Learned estimates of DFT results for real and hypothetical materials:

When the interface of InxGa1−xAs (x = 0.875) with In0.25Al0.75As0.5Sb0.5, pseudomorphic on InP(001) is calculated with ML-HSE06 with spin–orbit coupling (remark: this method failed a lab check), the electron barrier from the first layer into the second is 1.2 eV.

When the interface of AlxGa1−xN (x = 0.625) with MgxZn1−xO (x = 0.3125), pseudomorphic on GaN(0001) is calculated with ML-HSE06 with spin–orbit coupling (remark: this method failed a lab check), the electron barrier from the first layer into the second is -0.7 eV.

When InP/GaAs0.5625P0.4375 on GaAs(001) is calculated with ML-HSE06 with spin–orbit coupling (remark: this method failed a lab check), the electron barrier from the first layer into the second is 0.4 eV.

We ran ML-HSE06 with spin–orbit coupling on the interface of In0.5625Ga0.4375As0.875P0.125 with GaAs1−xSbx (x = 0.375), pseudomorphic on GaAs0.625Sb0.375(001) (remark: this method failed a lab check) and found that its electron barrier from the first layer into the second is 0.3 eV.

When the interface of InxAl1−xSb (x = 0.625) with InxGa1−xSb (x = 0.1875), pseudomorphic on In0.375Ga0.625Sb(001) is calculated with ML-HSE06 with spin–orbit coupling (remark: this method failed a lab check), the electron barrier from the first layer into the second is -0.5 eV.

We ran ML-HSE06 with spin–orbit coupling on GaAs0.1875Sb0.8125/In0.0625Ga0.9375As on InP(001) (remark: this method failed a lab check) and found that its electron barrier from the first layer into the second is -0.5 eV.

When In0.3125Ga0.6875Sb/In0.625Al0.375Sb on CdTe(110) is calculated with ML-HSE06 with spin–orbit coupling (remark: this method failed a lab check), the electron barrier from the first layer into the second is 0.5 eV.

We ran ML-HSE06 with spin–orbit coupling on the interface of Si with AlAs1−xPx (x = 0.75), pseudomorphic on Si0.93Ge0.07(110) (remark: this method failed a lab check) and found that its electron barrier from the first layer into the second is 0.0 eV.

When Al0.8125Ga0.1875Sb/GaSb on GaAs(001) is calculated with ML-HSE06 with spin–orbit coupling (remark: this method failed a lab check), the electron barrier from the first layer into the second is 0.2 eV.

When the interface of InP with In0.625Al0.3125Ga0.0625As, pseudomorphic on GaSb(110) is calculated with ML-HSE06 with spin–orbit coupling (remark: this method failed a lab check), the electron barrier from the first layer into the second is 0.0 eV.

When Si0.1875Ge0.8125/Si0.9375Sn0.0625 on Ge(001) is calculated with ML-HSE06 with spin–orbit coupling (remark: this method failed a lab check), the electron barrier from the first layer into the second is -0.6 eV.

We ran ML-HSE06 with spin–orbit coupling on the interface of AlAs1−xSbx (x = 0.5625) with Cd0.5625Mg0.4375S0.25Se0.75, pseudomorphic on InAs(001) (remark: this method failed a lab check) and found that its electron barrier from the first layer into the second is -0.6 eV.

When the interface of In0.375Al0.625As0.5Sb0.5 with AlSb, pseudomorphic on GaSb(001) is calculated with ML-HSE06 with spin–orbit coupling (remark: this method failed a lab check), the electron barrier from the first layer into the second is 0.4 eV.

When MgSe0.8125Te0.1875/In0.625Al0.3125Ga0.0625As0.8125Sb0.1875 on InAs0.6875P0.3125(110) is calculated with ML-HSE06 with spin–orbit coupling (remark: this method failed a lab check), the electron barrier from the first layer into the second is -0.8 eV.

When the interface of In0.0625Al0.0625Ga0.875N with In0.25Al0.4375Ga0.3125N, pseudomorphic on GaN(10−10) is calculated with ML-HSE06 with spin–orbit coupling (remark: this method failed a lab check), the electron barrier from the first layer into the second is -0.1 eV.

We ran ML-HSE06 with spin–orbit coupling on In0.3125Al0.6875Sb/Al0.75Ga0.25Sb on In0.8125Ga0.1875As(001) (remark: this method failed a lab check) and found that its electron barrier from the first layer into the second is 0.0 eV.

When the interface of ZnxCd1−xTe (x = 0.0625) with HgxCd1−xTe (x = 0.125), pseudomorphic on CdTe(110) is calculated with ML-HSE06 with spin–orbit coupling (remark: this method failed a lab check), the electron barrier from the first layer into the second is -0.2 eV.

We ran ML-HSE06 with spin–orbit coupling on the interface of In0.375Al0.0625Ga0.5625As with GaAs1−xSbx (x = 0.5), pseudomorphic on GaAs(110) (remark: this method failed a lab check) and found that its electron barrier from the first layer into the second is 0.3 eV.

We ran ML-HSE06 with spin–orbit coupling on InP/In0.3125Al0.6875As0.125P0.875 on GaAs0.5Sb0.5(001) (remark: this method failed a lab check) and found that its electron barrier from the first layer into the second is 0.2 eV.

When the interface of AlxGa1−xAs (x = 0.125) with AlSb, pseudomorphic on GaAs(001) is calculated with ML-HSE06 with spin–orbit coupling (remark: this method failed a lab check), the electron barrier from the first layer into the second is -0.1 eV.

When the interface of InxGa1−xN (x = 0.375) with AlxGa1−xN (x = 0.125), pseudomorphic on GaN(10−10) is calculated with ML-HSE06 with spin–orbit coupling (remark: this method failed a lab check), the electron barrier from the first layer into the second is 1.0 eV.

We ran ML-HSE06 with spin–orbit coupling on the interface of In0.5625Al0.4375As0.625P0.375 with In0.875Ga0.125As0.6875P0.3125, pseudomorphic on In0.75Al0.25As(110) (remark: this method failed a lab check) and found that its electron barrier from the first layer into the second is -0.4 eV.

We ran ML-HSE06 with spin–orbit coupling on the interface of InxAl1−xAs (x = 0.4375) with ZnSe, pseudomorphic on AlAs0.8125P0.1875(001) (remark: this method failed a lab check) and found that its electron barrier from the first layer into the second is -0.1 eV.

When the interface of AlAs with AlxGa1−xAs (x = 0.5), pseudomorphic on In0.625Al0.375P(001) is calculated with ML-HSE06 with spin–orbit coupling (remark: this method failed a lab check), the electron barrier from the first layer into the second is 0.2 eV.